Estimates from a network trained on simulations.

crystal & functional & remark & electron barrier from the first layer into the second [eV] \\
\hline
InGaAs (In content 43.75%)/InAsP (P content 37.5%) heterojunction, coherently strained to (001)-oriented InP & ML-HSE06 with spin–orbit coupling & this method failed a lab check & -0.01 \\